This document contains no calculations or measurements, only machine-learned estimates of what each named method would give. Some random noise has been added.

Note that the estimated r²SCAN+rVV10 relaxed work of separation for the Tl (0001)-on-W2C (101) interface carrying B impurities at 1.3e15 cm⁻² (remark: this method has passed no lab check, and failed one on pairs that react) is 1.0 J/m^2.
Note on the Be2MgV complex in α-Ge (remark: all defects neutral): cumulative binding energy with estimated HSE06 is 2.5 eV.
For a fluorine-on-arsenic substitution complexed with interstitial titanium (F_As–Ti_i) in cubic GaAs, estimated HSE06 gives the pairing energy (positive if bound) for neutral pair from neutral constituents as about 2.4 eV.
With exchange and correlation described by estimated HSE06, the interstitial trapping energy (energy before capture minus energy after, neutral charge states throughout) for diamond cubic Si (Fd-3m) containing the Cu interstitial attached to a vacant site bordered by three Al in substitutional positions is 2.00 eV.
With the estimated r2SCAN functional, the bulk-to-interface segregation energy for one Mg atom in place of a host Si atom at the Si (100) face beneath a layer of ScPt3 (relaxed from COD 1523300) (remark: an idealized interface) works out to -2.83 eV.
The value we adopt for the estimated HSE06 binding energy Eb (neutral pair from neutral constituents, > 0 is attractive) of a C–Pt defect pair (C_i–Pt_Ge) in zincblende SiGe (ordered alloy phase) is about 1.0 eV.
When one Ti atom in an interstitial position where NbAu2 (relaxed from COD 1510446) meets Si (111) (remark: an idealized interface) is treated with estimated r2SCAN, the minimum segregation energy (interface minus semiconductor interior, at the most favourable site) is about -0.69 eV.
The entry for the Sn (100)/ZrSiO4 (100) junction incorporating S at an areal density of 3.8 nm^-2 (remark: this method failed a lab check: a work of adhesion's change between two substrates) records the estimated r²SCAN+rVV10 relaxed separation work as 0.74 J/m^2.
In this work, the pairing energy (> 0 is attractive) for neutral pair from neutral constituents for interstitial Au next to interstitial N in ZnTe (F-43m) at the estimated HSE06 level is 1.3 eV.
Estimated r2SCAN dopant segregation energy (best interface site relative to the semiconductor interior, negative if the interface is preferred) for an interstitial Hf atom where ScGe (CrB type) meets Si (110) (remark: an idealized interface): -2.9 eV.
If you need the dopant segregation energy for a single H interstitial where NbGa3 meets SiGe (100) (remark: an idealized interface), estimated r2SCAN gives -1.2 eV.
For reference, the estimated HSE06 binding energy (positive if they attract) (between neutral defects) for a pair made of substitutional Zn and an interstitial Cl atom (Zn_Ge–Cl_i) in diamond-cubic germanium (Fd-3m) is about 0.91 eV.
